Machine-learning estimates, not calculations

compound & space group & case & theory & remark & transition level above valence band (+5/+4) [eV] \\
\hline
monoclinic HfO$_2$ & P2$_1$/c, no. 14 & complex formed by the Cu interstitial and the vanadium interstitial & ML-predicted HSE & shallow levels aren't counted & 1.6 \\